Surrogate-model predictions

Formula, Method, Remark, Interfacial work of separation [J m-2]
hexagonal Sr(101̄0) covered by orthorhombic BaPd(010), ML-r²SCAN+rVV10, -, 0.7
rhombohedral NaYS₂(0001) covered by CsCl-type SmRh(100), ML-r²SCAN+rVV10, this method failed a lab check: work of separation, 1.1
antifluorite Na₂O(111) covered by bcc Nb(110), ML-r²SCAN+rVV10, this method failed a lab check: work of separation, 0.4
trigonal MgI₂(0001) covered by cubic NaBr(100), ML-r²SCAN+rVV10, -, 0.2
Zr(0001)–TiAl-terminated antiperovskite-type Ti₃AlN(111) interface, ML-r²SCAN+rVV10, "this method has passed no lab check, and failed one on pairs that react", 3.9
Be(0001) on HfC(110) (rock salt structure), ML-r²SCAN+rVV10, "this method has passed no lab check, and failed one on pairs that react", 3.9
B₂₇-TiB(101) covered by hexagonal BaAg₅(0001), ML-r²SCAN+rVV10, -, 2.6
cubic ScB₁₂(110) covered by cubic ZrRu(110), ML-r²SCAN+rVV10, -, 4.4